Compound & Symmetry & Case & Functional & Remark & Result \\
\hline
junction between InAs and Al0.25Ga0.75As, pseudomorphic on AlP0.0625Sb0.9375(001) & - & - & ML-HSE06 + spin-orbit coupling & this method failed a lab check & valence-band edge of the first layer above that of the second layer -0.2 eV \\
junction between AlSb and In0.375Al0.5Ga0.125P, pseudomorphic on InAs0.3125P0.6875(001) & - & - & ML-HSE06 + spin-orbit coupling & this method failed a lab check & valence-band edge of the first layer above that of the second layer 0.8 eV \\
Al5Ga3N8 & I-42m & - & ML-r2SCAN meta-GGA & - & r2SCAN high-frequency relative permittivity 4.6 \\
amorphous Sn0.8Dy0.2O1.9 on GaN & - & - & ML-r²SCAN with hybrid band edges & a learned potential made the glass; this method failed a lab check; 4f levels left out & conduction band offset (insulator relative to the semiconductor) -0.8 eV \\
K8DyGaRu4Cl20O5 & P-1 & - & ML-HSE06 hybrid DFT & 4f levels left out & predicted band gap E_g 1.9 eV \\
Ba2SrCa2MgBi6 & Cm & - & ML-HSE06 hybrid DFT & - & predicted band gap E_g 0.0 eV \\
P-3m1 CaMg2Sb2(0001) on a R-3c Al2O3(01-12) substrate & - & - & ML-r²SCAN+rVV10 & this method failed a lab check & work of interfacial separation 1.1 J/m² \\
Ag2CdSiSe2S2 & C2 & F(S) defect & ML-r²SCAN with HSE06 band edges & further charges may be stable & acceptor ionization energy (0/-1) 1.6 eV \\
Cu5TeS4 & P3m1 & - & ML-HSE06 hybrid DFT & - & predicted band gap E_g 0.0 eV \\
Li3Mg2TaO6 & P2_1 & - & ML-r²SCAN+rVV10 & - & bulk modulus B 122 GPa \\
Pd2C & Pnnm & palladium vacancy diffusion, path: the easiest & ML-r²SCAN on a learned potential's paths & - & migration barrier 1.0 eV \\
HfNi4Al3 & R-3m & - & ML-r2SCAN meta-GGA & - & resistivity ρ at 300 K 26 uOhm cm \\
K4NaPd3F12 & Im-3m & - & ML-HSE06 hybrid DFT & - & predicted band gap E_g 0.0 eV \\
MoN/c-BN(001) & - & - & ML-r²SCAN with HSE06 band edges & this method failed a lab check & barrier height Φ_Bn 3.9 eV \\
Ca3Ti10Al6Ga8Ni5(001) surface & I4/mmm & - & ML-r2SCAN meta-GGA & - & surface energy per unit area 0.7 J/m² \\
Pd(111)/Ti-terminated 312 MAX-structured Ti3AlC2(0001) stack & - & - & ML-r²SCAN+rVV10 & this method failed a lab check & work of separation (WoS) 5.6 J/m² \\
amorphous S10In8Te52Se30 & - & - & ML-r²SCAN+rVV10 & a learned potential made the glass & modulus of elasticity 20 GPa \\
junction between In0.1875Ga0.8125As0.5P0.5 and MgSe, pseudomorphic on InP(001) & - & - & ML-HSE06 + spin-orbit coupling & this method failed a lab check & valence-band edge of the first layer above that of the second layer 1.8 eV \\
Tb2MnNi6Ti7Si2 & Cmmm & - & ML-DFT (PBEsol) & - & modulus of rigidity (G) 63 GPa \\
K3Rb2Li5Be10As10 & P312 & - & ML-r2SCAN meta-GGA & - & bulk modulus B 47 GPa \\
La7Sn3 & C2/m & - & ML-r2SCAN meta-GGA & - & ω_p 2.1 eV \\
BaY2ZnTe5 & R3 & - & ML-r²SCAN+rVV10 & - & predicted band gap E_g 1.1 eV \\
non-crystalline As4Te59Se37 & - & - & ML-r²SCAN with HSE06's shift & a learned potential made the glass; this method failed a lab check & predicted Tauc band gap 0.6 eV \\
Ca6CuAgAu3 & R3 & - & ML-r2SCAN meta-GGA & - & bulk modulus B 41 GPa \\
LiV4C4(100) surface & I4/m & - & ML-r2SCAN meta-GGA & - & surface energy per unit area 1.9 J/m² \\
Zn2SeS(120) surface & Pna2_1 & - & ML-r2SCAN meta-GGA & - & E_vac − E_VBM 6.1 eV \\
Ga4TiO8 & C2/m & Cl(i) defect & an ML model of the study of a defect (r²SCAN, against HSE06's band edges, with one trapped carrier's self-interaction removed) & further charges may be stable & E_form (mid-gap Fermi level, growth conditions favoring the defect) 3.2 eV \\
U2PdC2 & I4/mmm & - & ML-r²SCAN+rVV10 & - & modulus of rigidity (G) 56 GPa \\
YRuSn3 & Pm-3n & Y–Sn antisite pair, charge: 0 & ML-r2SCAN meta-GGA & - & formation energy of a pair of neighbouring anti-site defects 1.2 eV \\
Ca6HfO8 & Fm-3m & Va(O) defect & ML-r²SCAN with HSE06 band edges & further charges may be stable & donor level (+1/0) above E_v 4.2 eV \\
Mg(0001)–1L SnO interface & - & - & ML-r²SCAN+rVV10 with HSE06 band edges & this method failed a lab check & barrier height Φ_Bn 1.5 eV \\
Bi2Ga4O8(O2) & P21/c & Bi on Ga's site & ML-r²SCAN+rVV10 with HSE06 band edges & further charges may be stable & donor level (+1/0) above E_v 1.0 eV \\